ML-r²SCAN+rVV10 with HSE06 band edges gives monolayer GaTe supported on IrTe₂ (remark: this method failed a lab check) an n-type SBH of 1.06 eV.
ML-r²SCAN+rVV10 with HSE06 band edges gives monolayer MoS₂ supported on IrTe₂ (remark: this method failed a lab check) an n-type SBH of 0.79 eV.
ML-r²SCAN+rVV10 with HSE06 band edges gives monolayer BiOCl supported on Os(10-10) (remark: this method failed a lab check) an n-type SBH of -0.22 eV.
ML-r²SCAN+rVV10 with HSE06 band edges gives monolayer PdSe2 on NiSi2(111) (remark: this method failed a lab check) an n-type SBH of 0.98 eV.
ML-r²SCAN+rVV10 with HSE06 band edges gives monolayer SnSe supported on Sb(01-12) (remark: this method failed a lab check) an n-type SBH of 0.85 eV.
ML-r²SCAN+rVV10 with HSE06 band edges predicts that monolayer Bi₂Se₃ supported on Au(111) (remark: this method failed a lab check) has an n-type SBH of -0.69 eV.
ML-r²SCAN+rVV10 with HSE06 band edges gives monolayer MoSSe (Se side down) supported on AuAl₂(111) (remark: this method failed a lab check) an n-type SBH of 0.73 eV.
ML-r²SCAN+rVV10 with HSE06 band edges predicts that monolayer α-In₂Se₃ (octahedral In down) supported on Au(100) (remark: this method failed a lab check) has an n-type SBH of -0.44 eV.